Values estimated by a neural network for known or invented materials

crystal, space group, case, functional, remark, result
interface between Sb(0001) and HfSiO₄(100) (zircon structure), -, -, ML-r2SCAN+rVV10 with HSE06 band edges, -, n-type Schottky barrier 2.7 eV
Cu₃Sb₄Y₃, I-43d, zirconium-for-yttrium substitution, ML-HSE06, further charges may be stable, E(0/-) - E_VBM 0.8 eV
C7H8O3, P-1, -, ML-r2SCAN+rVV10, -, me* 5 m0
"crystalline TcW/HfO₂, with 2 O/nm² at the interface", -, -, ML-r²SCAN, a learned potential made the glass, unrelaxed work of separation 2.8 J/m2
AlS₃Tl, Cm, -, ML-HSE06, -, estimated band gap Eg 1.9 eV
"interface of SrGeO₃ with BiLu₀.₇₅Sc₀.₂₅O₃, coherently strained to (001)-oriented KNbO₃", -, -, an ML model of a dielectric-dependent hybrid + SOC, this method failed a lab check, Ev(SrGeO₃) - Ev(BiSc₀.₂₅Lu₀.₇₅O₃) -1.0 eV
S₆ScTl₃, P2₁/c, -, ML-DD-r2SCANH with spin-orbit coupling, -, estimated band gap Eg 1.3 eV
Na2LiNbO4, P2/c, "Na migration by the vacancy mechanism, charge: 1, path: the easiest", ML-r2SCAN on a learned potential's paths, -, E_mig 0.5 eV
Ag, Im-3m, dilute Nb solute, ML-r²SCAN, -, heat of solution with respect to the pure elemental solute 1.8 eV
Sn₃Ta/SiO₂, -, -, ML-r²SCAN, a learned potential made the glass; this method failed a lab check, EWF 4.3 eV
Bi₂Se₃O₁₀(11-1)/SiGe(110), -, -, ML-r2SCAN+rVV10 with HSE06 band edges, -, Ev(Bi₂Se₃O₁₀) - Ev(SiGe) -3.3 eV
2L-LaCoTeO₆, -, -, ML-r2SCAN+rVV10, this method failed a lab check, interfacial work of separation 0.44 J/m2